Surrogate-model predictions

Compound; Theory; Remark; Result
Pt(100)/TlAlF₄(001); estimated r2SCAN+rVV10; this method failed a lab check: work of separation; work of separation per unit area 0.71 J/m^2
MgGeN₂(010)/Sr₂Sn(100); estimated r2SCAN+rVV10; -; work of separation per unit area 1.1 J/m^2
MoSi₂(001)/Cu(111); estimated r2SCAN+rVV10; -; work of separation per unit area 3.39 J/m^2
Fm-3m HfO2(111) on P63/mmc K3Bi(10-10); estimated r2SCAN+rVV10; -; work of separation per unit area 0.5 J/m^2
Ba₂In₂O₅(100)/Ba₃In₂O₆(001); estimated r2SCAN+rVV10; -; work of separation per unit area 1.28 J/m^2
LaSe(100)/SrMg₂As₂(10-11); estimated r2SCAN+rVV10; this method failed a lab check: work of separation; work of separation per unit area 0.96 J/m^2
ZrSe₂(0001)/Sr₄As₂O(001); estimated r2SCAN+rVV10; -; work of separation per unit area 0.64 J/m^2
Co₂Si(001)/CsAuCl₃(001); estimated r2SCAN+rVV10; this method failed a lab check: work of separation; work of separation per unit area 0.43 J/m^2
SrSe(100)/KN₃(001); estimated r2SCAN+rVV10; -; work of separation per unit area 0.42 J/m^2
BaAgP(0001)/LaCuOS(101); estimated r2SCAN+rVV10; -; work of separation per unit area 0.94 J/m^2
MgSe(100)/Sr₃P₄(110); estimated r2SCAN+rVV10; -; work of separation per unit area 0.53 J/m^2
Ni(111)/La₂BiO₂(103); estimated r2SCAN+rVV10; -; work of separation per unit area 1.79 J/m^2
TaS₂(0001)/Pt(100); estimated r2SCAN+rVV10; -; work of separation per unit area 2.13 J/m^2
CuZn(110) on LaInO3(100) (orthorhombic perovskite structure); estimated r2SCAN+rVV10; this method failed a lab check: a work of adhesion's change between two substrates; interface separation energy 1.23 J/m^2
Ba₂PbO₄(112)/ZrS₂(0001); estimated r2SCAN+rVV10; -; work of separation per unit area 0.34 J/m^2
Pm-3m PaIr3(100) on I4/mcm Hf2Si(211); estimated r2SCAN+rVV10; -; work of separation per unit area 5.47 J/m^2
SrBiO₃(10-1)/InP(110); estimated r2SCAN+rVV10; -; work of separation per unit area 1.99 J/m^2
InN(11-20)/InAs(110); estimated r2SCAN+rVV10; -; work of separation per unit area 1.32 J/m^2
hexagonal MoTe₂(0001)/OsAl₂(101); estimated r2SCAN+rVV10; -; work of separation per unit area 0.68 J/m^2
Sc(0001)/baryte-structured BaSO₄(100); estimated r2SCAN+rVV10; this method failed a lab check: a work of adhesion's change between two substrates; interface separation energy 1.11 J/m^2
Ru₅Si₃(110)/Ge₂As₂Te₅(0001); estimated r2SCAN+rVV10; this method failed a lab check: work of separation; work of separation per unit area 2.07 J/m^2
F-43m GaN(110) on P-3m1 MgCl2(0001); estimated r2SCAN+rVV10; -; work of separation per unit area 0.27 J/m^2
Pm-3m TmTl(110) on P-421c Pd4S(001); estimated r2SCAN+rVV10; -; work of separation per unit area 3.52 J/m^2
YPt₂(111)/CdF₂(111); estimated r2SCAN+rVV10; this method failed a lab check: work of separation; work of separation per unit area 1.99 J/m^2
Pt₂Si₃(0001)/Ca(111); estimated r2SCAN+rVV10; -; work of separation per unit area 2.77 J/m^2
Pd₄Se(001)/Cu(111); estimated r2SCAN+rVV10; -; work of separation per unit area 3.27 J/m^2
Co₂MnGa(100)/Ba₂CaWO₆(001); estimated r2SCAN+rVV10; this method failed a lab check: work of separation; work of separation per unit area 2.21 J/m^2
MoO₃(100)/In₂S₃(001); estimated r2SCAN+rVV10; -; work of separation per unit area 0.36 J/m^2
R-3m PdCoO2(01-15) on P63/m Ti3Se4(10-10); estimated r2SCAN+rVV10; -; work of separation per unit area 2.32 J/m^2
P63/mmc C(0001) on P6/mmm ScB2(0001); estimated r2SCAN+rVV10; -; work of separation per unit area 1.32 J/m^2
Na₂PtO₂(011)/SnO₂(110); estimated r2SCAN+rVV10; -; work of separation per unit area 0.97 J/m^2
CaWO₄(112)/BiO₂(111); estimated r2SCAN+rVV10; -; work of separation per unit area 1.22 J/m^2